Mn₄W₅ [#139] / ML-r²SCAN / formation energy: 0.2 eV/atom